Approximate values from a learned model for materials that may not exist (not calculations)

Calculations on NaMg3Ti2Cl7O4 [P-3m1] with ML-DFT-HSE06 yield a predicted band gap of 3.57 eV.

With ML-DFT-HSE06, we obtain for Sr3Pt2Cu2P4 [P-3m1] a predicted band gap of 0.00 eV.

With ML-DFT-HSE06, we obtain for Fr2CuCdCl6 [P-6] a predicted band gap of 2.26 eV.

Calculations on RbMgAs [P6_3mc] with ML-DFT-HSE06 yield a predicted band gap of 1.53 eV.